Estimates for ideal, clean interfaces

Q: What does estimated r2SCAN+rVV10 give for fcc Rh (111) on top of monoclinic ZrTe3 (001)?
A: The work of separation (WoS) is 1.83 J m⁻².

Q: What does estimated r2SCAN+rVV10 give for P-421c Pd4Se(001) on Fd-3m Bi2Ir2O7(100)?
A: The work of separation (WoS) is 2.3 J m⁻².

Q: What does estimated r2SCAN+rVV10 give for TiO2 (110) (P4_2/mnm) on top of tetragonal ZnGeAs2 (101)?
A: The work of separation (WoS) is 0.5 J m⁻².

Task: estimate the estimated r2SCAN+rVV10 result for hexagonal Ru2B3 (10-12) on top of hexagonal WSe2 (0001) (remark: this method failed a lab check: work of separation).
Answer: work of separation (WoS) 0.89 J m⁻²

Task: estimate the estimated r2SCAN+rVV10 result for tetragonal WSi2 (110) on top of hexagonal YGa2 (10-11).
Answer: work of separation (WoS) 2.62 J m⁻²

Task: estimate the estimated r2SCAN+rVV10 result for cubic HfC (100) on top of α-Mg3Sb2 (0001) (remark: this method failed a lab check: work of separation).
Answer: work of separation (WoS) 1.08 J m⁻²

Task: estimate the estimated r2SCAN+rVV10 result for Sn(100) on LaAlO3(10−14) (rhombohedral perovskite structure) (remark: this method failed a lab check: a work of adhesion's change between two substrates).
Answer: interfacial cleavage energy 0.74 J m⁻²

Q: What does estimated r2SCAN+rVV10 give for hexagonal ZrNi3 (10-11) on top of γ′-Cu3Al (001)?
A: The work of separation (WoS) is 4.06 J m⁻².

Q: What does estimated r2SCAN+rVV10 give for cubic LaCd (100) on top of CsCl-type PrHg (111)?
A: The work of separation (WoS) is 1.87 J m⁻².

Q: What does estimated r2SCAN+rVV10 give for tetragonal CoPt (101) on top of orthorhombic YFeO3 (110) (remark: this method failed a lab check: work of separation)?
A: The work of separation (WoS) is 1.25 J m⁻².

Q: What does estimated r2SCAN+rVV10 give for C40 TaGe2 (10-10) on top of cubic PbS (110) (remark: this method failed a lab check: work of separation)?
A: The work of separation (WoS) is 1.41 J m⁻².

Task: estimate the estimated r2SCAN+rVV10 result for orthorhombic ScGe (010) on top of cubic BN (110) (remark: this method failed a lab check: work of separation).
Answer: work of separation (WoS) 1.85 J m⁻²

Task: estimate the estimated r2SCAN+rVV10 result for cubic TaIr3 (111) on top of CsCl-type TmTl (111).
Answer: work of separation (WoS) 3.48 J m⁻²

Q: What does estimated r2SCAN+rVV10 give for orthorhombic BaAg2 (011) on top of rutile RuO2 (110)?
A: The work of separation (WoS) is 1.97 J m⁻².

Task: estimate the estimated r2SCAN+rVV10 result for B2 ErMg (110) on top of cubic Mg2Sn (111) (remark: this method failed a lab check: work of separation).
Answer: work of separation (WoS) 1.42 J m⁻²

Q: What does estimated r2SCAN+rVV10 give for the lithium metasilicate-structured Li2SiO3 (100)/CuAu (101) interface (remark: this method failed a lab check: a work of adhesion's change between two substrates)?
A: The interfacial cleavage energy is 0.49 J m⁻².